- TiN(001) on Li2CO3(001) (zabuyelite structure): ML-r2SCAN+rVV10 (remark: this method failed a lab check) separation work 0.51 J/m²